Q: What does ML-r2SCAN meta-GGA give for amorphous Si–Sc–O–N (32.9 at.% Si, 2.1 at.% Sc, 57.2 at.% O and 7.8 at.% N) (remark: a learned potential made the glass)?
A: The formation energy per atom (ΔEf) is -2.67 eV atom⁻¹.

Q: What does ML-r2SCAN, from the Fermi surface give for Ga2 N1 Ta3 (space group P4132)?
A: The direction-averaged plasma frequency is 2.06 eV.

Task: estimate the ML-r2SCAN+rVV10 result for amorphous P48Hf39Al13 oxide (remark: a learned potential made the glass).
Answer: mass density (ρ) 4.78 g/cm3

Task: estimate the ML-r2SCAN meta-GGA result for ordered In0.875Ga0.125As(331) surface (space group F-43m).
Answer: surface energy σ 0.68 J m⁻²

Q: What does ML-r2SCAN+rVV10 with HSE06 band edges give for NaF (110) with an Ir (001) overlayer?
A: The electron Schottky barrier is 3.98 eV.

Q: What does ML-r2SCAN meta-GGA give for HfGe on InGaAs2(001)?
A: The interfacial energy is 0.50 J m⁻².

Task: estimate the ML-HSE06 hybrid DFT result for Li1 O3 Ta1(10-11) surface (space group R-3) (from the bulk band edges).
Answer: IP 8.92 eV

Q: What does ML-r2SCAN+rVV10 with HSE06 band edges give for the CuBr (110) [F-43m]/Si2N2O (110) [Cmc21] heterointerface?
A: The ΔEv (CuBr relative to Si2N2O) is 1.65 eV.